Surrogate-model predictions for real and hypothetical materials (not first-principles results)

Task: estimate the ML-r²SCAN+rVV10 result for the (311) surface plane of Mo4SiSe8 in F-43m, No. 216.
Answer: surface energy σ 0.8 J/m2

Q: What does ML-r²SCAN+rVV10 give for the (011) surface of C11H5N3O4 in P-1?
A: The surface energy σ is 0.2 J/m2.

Task: estimate the ML-DFT (r2SCAN) result for the (110) surface plane of KYTi2O6 in Pmn21, No. 31.
Answer: surface energy σ 1.0 J/m2

Task: estimate the ML-r²SCAN+rVV10 result for the (21-30) surface plane of PtTeS in P3m1, No. 156.
Answer: surface energy σ 0.8 J/m2

Q: What does ML-DFT (r2SCAN) give for the (100) surface of NiRu2Pt8 in C2/m?
A: The surface energy σ is 2.1 J/m2.

Q: What does ML-DFT (r2SCAN) give for the (131) surface plane of LaPd3Si2 in Cmmm, No. 65?
A: The surface energy σ is 1.2 J/m2.

Task: estimate the ML-DFT (r2SCAN) result for the (111) surface plane of LaTi2N4 in Fd-3m, No. 227.
Answer: surface energy σ 0.8 J/m2

Q: What does ML-r²SCAN+rVV10 give for the (100) surface plane of MgSn2B2O8 in P-1, No. 2?
A: The surface energy σ is 1.1 J/m2.

Q: What does ML-DFT (r2SCAN) give for the (010) surface plane of Y6Zn5Sn in Cmmm, No. 65?
A: The surface energy σ is 1.1 J/m2.

Task: estimate the ML-DFT (LDA) result for the (11-22) surface of Zn14AlBi in P-6m2.
Answer: surface energy σ 0.7 J/m2

Q: What does ML-DFT (r2SCAN) give for the (311) surface plane of Y2CdS4 in Fd-3m, No. 227?
A: The surface energy σ is 0.8 J/m2.

Q: What does ML-DFT (r2SCAN) give for the (130) surface plane of La3Zr in P42/n, No. 86?
A: The surface energy σ is 0.8 J/m2.

Q: What does ML-r²SCAN+rVV10 give for the (10-10) surface plane of CaAg2GeS4 in P3221, No. 154?
A: The surface energy σ is 0.5 J/m2.

Q: What does ML-DFT (r2SCAN) give for the (001) surface plane of Ba3Yb2O5Cl2 in I4/mmm, No. 139?
A: The surface energy σ is 0.2 J/m2.

Q: What does ML-DFT (r2SCAN) give for the (010) surface plane of Hf3S in Cmmm, No. 65?
A: The surface energy σ is 1.6 J/m2.

Task: estimate the ML-DFT (r2SCAN) result for the (010) surface plane of Be2ZnGaSi2P5S in P1, No. 1.
Answer: surface energy σ 0.9 J/m2